Machine-learning estimates, not calculations

The Y-Cl pair (Y_Si–Cl_i) in 4H-SiC was studied in surrogate HSE (remark: shallow levels aren't counted), where its (0/2-) charge transition level below the CBM equals 0.35 eV.

The Y-Fe pair (Y_Hf–Fe_i) in baddeleyite-type HfO2 was studied in ML-HSE (remark: shallow levels aren't counted), where its (2-/3-) charge transition level below the CBM equals 0.01 eV.

The Sr-H pair (Sr_B–H_i) in h-BN was studied in surrogate HSE (remark: shallow levels aren't counted), where its (0/1-) charge transition level below the CBM equals 1.02 eV.

Within ML-estimated HSE, Sr on Zr's site next to interstitial O in monoclinic ZrO2 [P21/c] (remark: shallow levels aren't counted) is found to have a (2-/4-) charge transition level below the CBM of 2.35 eV.

The Sn-Te pair (SnZn–TeO) in ZnO was studied in surrogate HSE (remark: shallow levels aren't counted), where its (1+/0) charge transition level below the CBM equals 0.08 eV.

Within estimated HSE, O on C's site next to Sb on C's site in C [Fd-3m] (remark: shallow levels aren't counted) is found to have a (1+/0) charge transition level below the CBM of 2.99 eV.

Within estimated HSE, Fe on Ga's site next to Ta on Ga's site in InGaZnO4 [P2/m] (an ordered alloy) (remark: shallow levels aren't counted) is found to have a (2+/1+) charge transition level below the CBM of 1.08 eV.